# Neural-network predictions for possibly hypothetical materials

ML-r2SCAN+rVV10 run on AlGaNi2S5 [R3m] (remark: without LO-TO splitting) finished: highest Γ-point phonon frequency = 459 cm^-1
ML-r2SCAN meta-GGA run on Ge3Te2S [Cmc21] (remark: without LO-TO splitting) finished: highest Γ-point phonon frequency = 276 cm^-1